NiAl3Ge(11-26) surface (R3m, rhombohedral) / an ML model of the study of adsorption in HSE06+D4 (starting from r2SCAN's structures) / adsorption energy of nitrogen from HSE06 with the D4 dispersion correction -0.52 eV
La6NbGe2N(110) surface (Cm, monoclinic) / ML-RPBE / RPBE-calculated hydrogen adsorption energy ΔE_H* -0.84 eV
SrMgCl4(100) surface (P2/c, monoclinic) / an ML model of the study of adsorption in HSE06 (starting from r2SCAN's structures) / CO adsorption energy (HSE06) -0.11 eV
Pd4Rh (R-3m), (0001) surface / ML-BEEF-vdW, on RPBE's structures / adsorption energy ΔE_O calculated with the BEEF-vdW functional 1.07 eV
Ti9SnS16 (P-3m1), (0001) surface / ML-RPBE / RPBE-calculated carbon adsorption energy ΔE_C* 4.07 eV
Sm2AlGe3(112) surface (Pnma, orthorhombic) / ML-RPBE / energy of adsorption of OH (GGA-RPBE) -1.34 eV
Ga3Cu12Si4GePt4(10-1) surface (P21/m, monoclinic) / ML-r2SCAN meta-GGA / r2SCAN-calculated chlorine adsorption energy ΔE_Cl -1.39 eV
HfGaC(111) surface (P4/nmm, tetragonal) / ML-RPBE / RPBE-calculated nitrogen adsorption energy ΔE_N* -0.61 eV
Mg2MnTe3(10-1) surface (P2/c, monoclinic) / ML-RPBE / RPBE-calculated hydrogen adsorption energy ΔE_H* 1.37 eV
Mn4AlGe(100) surface (Amm2, orthorhombic) / an ML model of the study of adsorption in HSE06 (starting from r2SCAN's structures) / CO adsorption energy (HSE06) -1.61 eV
As4Pt5 (I4/mmm), (112) surface / ML-RPBE / RPBE-calculated hydrogen adsorption energy ΔE_H* -0.10 eV
V7Pt (R3m), (10-11) surface / ML-BEEF-vdW, on RPBE's structures / adsorption energy ΔE_H calculated with the BEEF-vdW functional -0.85 eV
C3BiH9(1-11) surface (P-1, triclinic) / an ML model of the study of adsorption in HSE06+D4 (starting from r2SCAN's structures) / adsorption energy E_ads of H2O calculated using HSE06 with the D4 dispersion correction -0.47 eV
ZnPd3Se4(111) surface (P-43n, cubic) / ML-r2SCAN meta-GGA / r2SCAN-calculated oxygen adsorption energy ΔE_O 1.70 eV
CuCdGeO4 (Imma), (103) surface / an ML model of the study of adsorption in HSE06+D4 (starting from r2SCAN's structures) / adsorption energy E_ads of OH calculated using HSE06 with the D4 dispersion correction 0.52 eV
Fe10Ru3Rh3(010) surface (Cmmm, orthorhombic) / ML-RPBE / RPBE-calculated hydrogen adsorption energy ΔE_H* -0.46 eV
FePd9Sb2(110) surface (Cm, monoclinic) / ML-r2SCAN meta-GGA / r2SCAN-calculated sulfur adsorption energy ΔE_S -1.63 eV
Sr3Ca12Mg(210) surface (P4/mmm, tetragonal) / ML-RPBE / energy of adsorption of OH (GGA-RPBE) -2.27 eV
Th2Au2In(201) surface (P4/mbm, tetragonal) / ML-r2SCAN meta-GGA / r2SCAN-calculated fluorine adsorption energy ΔE_F -2.70 eV
LiInGe2(10-10) surface (P63/mmc, hexagonal) / ML-r2SCAN meta-GGA / r2SCAN-calculated nitrogen adsorption energy ΔE_N 0.65 eV
Au2Ge(11-21) surface (P-62m, hexagonal) / ML-RPBE / RPBE-calculated nitrogen adsorption energy ΔE_N* 1.55 eV
AgSnP(031) surface (C2, monoclinic) / ML-RPBE / RPBE-calculated oxygen adsorption energy ΔE_O* 0.36 eV
Ca2WMoO6(100) surface (P21/c, monoclinic) / ML-r2SCAN meta-GGA / r2SCAN-calculated carbon adsorption energy ΔE_C 3.10 eV
SrSi3As(001) surface (P4/nmm, tetragonal) / ML-RPBE / energy of adsorption of CO (GGA-RPBE) -0.30 eV
Fe7Co(110) surface (Im-3m, cubic) / ML-r2SCAN meta-GGA / r2SCAN-calculated sulfur adsorption energy ΔE_S -2.71 eV
LaCoPdSi2(118) surface (I-4m2, tetragonal) / ML-RPBE / energy of adsorption of OH (GGA-RPBE) -1.22 eV
YZrP2(10-14) surface (R-3m, rhombohedral) / ML-RPBE / energy of adsorption of CO (GGA-RPBE) -0.51 eV
Y3Cu2Al9(103) surface (Immm, orthorhombic) / ML-RPBE / RPBE-calculated chlorine adsorption energy ΔE_Cl* -1.83 eV
Mg3Pt2(201) surface (C2/m, monoclinic) / ML-RPBE / RPBE-calculated carbon adsorption energy ΔE_C* 3.55 eV
LaPd2Si2(100) surface (I4/mmm, tetragonal) / ML-RPBE / RPBE-calculated hydrogen adsorption energy ΔE_H* -0.36 eV
GdSiO (R-3m), (0001) surface / ML-RPBE / RPBE-calculated nitrogen adsorption energy ΔE_N* 1.01 eV
Tb3AuO6(211) surface (P-1, triclinic) / an ML model of the study of adsorption in HSE06+D4 (starting from r2SCAN's structures) / adsorption energy of hydrogen from HSE06 with the D4 dispersion correction -1.54 eV